Estimated by a model fitted to DFT

ML-predicted r2SCAN+rVV10 run on Ni3Ge (110) on Co2MnSn (111) finished: work of separation = 4.65 J/m²
ML-predicted r2SCAN+rVV10 run on ilmenite-type CaSnO3 (01-12) on CaF2 (110) finished: work of separation = 1.08 J/m²
ML-predicted r2SCAN+rVV10 run on I4/mmm CaO2(001) on P-62m CaAgAs(10-10) finished: work of separation = 1.57 J/m²
ML-predicted r2SCAN+rVV10 run on LiGa (110) on Gd2Sn2O7 (110) (remark: this method failed a lab check: work of separation) finished: work of separation = 1.36 J/m²
ML-predicted r2SCAN+rVV10 run on tetragonal YSi2 (001) on Ag (111) finished: work of separation = 1.87 J/m²
ML-predicted r2SCAN+rVV10 run on SnO (001) on Bi2O2Se (101) finished: work of separation = 0.33 J/m²
ML-predicted r2SCAN+rVV10 run on Pt2Ge3 (100) on CsAgO (110) (remark: this method failed a lab check: work of separation) finished: work of separation = 0.76 J/m²
ML-predicted r2SCAN+rVV10 run on Fe (110) on Pd3Sn (111) finished: work of separation = 3.66 J/m²
ML-predicted r2SCAN+rVV10 run on ZnSe (110) on CuAlS2 (101) finished: work of separation = 0.67 J/m²
ML-predicted r2SCAN+rVV10 run on Pm-3m ZrRu(100) on R32 Ni3S2(10-11) finished: work of separation = 3.45 J/m²
ML-predicted r2SCAN+rVV10 run on Pb (111)/OsB2 (110) (remark: this method has passed no lab check, and failed one on pairs that react) finished: work of separation = 1.49 J/m²
ML-predicted r2SCAN+rVV10 run on AuSn (10-11) on TaN (10-10) (P-6m2) finished: work of separation = 0.97 J/m²
ML-predicted r2SCAN+rVV10 run on TbMg (100) on ErSb (100) finished: work of separation = 1.86 J/m²
ML-predicted r2SCAN+rVV10 run on Li (110) on Ba2PdF6 (100) (remark: this method failed a lab check: work of separation) finished: work of separation = 1.5 J/m²
ML-predicted r2SCAN+rVV10 run on NiO (100) on XeF2 (101) finished: work of separation = 1.13 J/m²
ML-predicted r2SCAN+rVV10 run on Cmcm LaRh(010) on R-3m RbLaSe2(10-14) (remark: this method failed a lab check: work of separation) finished: work of separation = 0.71 J/m²